Neural-network predictions for real and hypothetical materials (not first-principles results)

Q: What does ML-r2SCAN+U give for CdCuO2 (space group C2/m) (at 300 K)?
A: The median phonon mean free path for heat conduction is 48 nm.

Q: What does ML-r²SCAN give for W6Co39Ta2Mg6 (space group P-62m)?
A: The magnetisation μ0M is 0.891 T.

Q: What does ML-r²SCAN give for Ga2Zr2Sc (space group P-31m)?
A: The daylight transmittance of a 10 nm film is 32.0 %.

Q: What does ML-r2SCAN+rVV10 and r2SCAN give for InYBa2Te5 (space group Cmc2_1)?
A: The second-order elastic constant C66 is 20.8 GPa.

Task: estimate the ML-r²SCAN result for Mg4P6N12Se (space group I-43m).
Answer: phonon free energy Fph(298 K) 90 meV/atom

Q: What does ML-r2SCAN+rVV10 give for Nb8PtS20 (space group C2/m)?
A: The cohesive energy including spin-orbit coupling is 5.22 eV atom⁻¹.

Task: estimate the ML-r²SCAN result for Sn2Mg (space group I4_1/amd).
Answer: vm 1.67 km/s

Q: What does ML-r2SCAN shifted to the HSE06 gap give for WGa2Ba3O9 (space group P-3m1)?
A: The real part of the refractive index for E ∥ c at 589 nm is 2.18.

Task: estimate the ML-r2SCAN with HSE06 band edges result for F vacancy in RbSbClF3 (space group P-1) (in the growth that favours it most) (remark: further charges may be stable).
Answer: charge-state +1 formation energy (EF at the VB maximum) -1.70 eV

Task: estimate the ML-r²SCAN result for Pb2ScSbO6 (lead scandium antimonate) (space group Imm2).
Answer: electron effective mass along c 0.44 m_e

Task: estimate the ML-r2SCAN+rVV10 result for ZnAgBS3 (space group P2_1).
Answer: net magnetic moment μ 0.000 μB per atom

Q: What does ML-r2SCAN+rVV10 give for Bi4Sn3Ca2 (space group Cmce)?
A: The ε″ (interband, 1.25 eV) is 41.5.

Q: What does ML-r²SCAN give for Hf23Y6 (space group Fm-3m)?
A: The optical dielectric constant (real part, 633 nm) is -0.3.

Task: estimate the ML-r²SCAN result for Ga5Bi3O12 (space group Ia-3d).
Answer: phonon free energy Fph(100 K) 57.5 meV/atom

Q: What does ML-r2SCAN+rVV10 with HSE06 band edges give for europium on the platinum site (EuPt) in PtCuBi3Se7 (space group P3m1) (in the growth that favours it most) (remark: further charges may be stable)?
A: The charge-state +1 formation energy (EF at the VB maximum) is 1.21 eV.

Task: estimate the ML-r²SCAN result for InRbGeCl6 (space group P2_1/c).
Answer: Poisson's ratio ν 0.290